Estimated by a model fitted to DFT

diamond cubic elemental silicon, interstitial vanadium atom next to an interstitial nitrogen atom by surrogate HSE06 hybrid DFT => binding energy of the complex (energy released on pairing) for EF at midgap 2.13 eV
zinc-blende GaAs, first-neighbour pair formed by Al on the Ga sublattice and Si substituting for As by ML-estimated HSE06 => binding energy (positive if they attract) (Al_Ga(0) + Si_As(-1) → Al_Ga–Si_As(-1)) -0.1 eV